These calculated values have been blurred a little, so none is exact.

When CdS (0001) with a LaGa2 overlayer (remark: this method failed its lab check) is treated with approximate r²SCAN with HSE06 band edges, the hole injection barrier is about 3.0 eV.
[approximate r²SCAN (Ansatz, on a learned potential's structure, mesh ang: 32)] The segregation energy normalized by the number of defects for a Σ17(530) grain boundary in Mo, second form, with its roomy atom taken out and its tight atom taken out is -3.03 eV.
With approximate r2SCAN, the work per unit area to separate the interface without relaxation for Hf3Os on an Al2O3 substrate (remark: a learned potential made the glass) is about 3.1 J/m2.
Entry for Te in place of As or P at the interface of In0.5Al0.5As on InP(001) (0.72×10¹⁴ per cm²): approximate r2SCAN segregation energy from bulk InP = about 0.0 eV.
If approximate r²SCAN+rVV10 with HSE06 band edges is used for Bi2Te2S/ZrS3 bilayer, the resulting conduction-band edge of the top layer above that of the bottom layer is about -0.5 eV.
If approximate HSE06 (VASP, unrelaxed) is used for Sb substituting for Si in plane 3 (site 4, 4 Si neighbors) at the a-Ti0.50Si0.50/Si interface, sample 14, the resulting dopant segregation energy referenced to the bulk is about -0.81 eV.
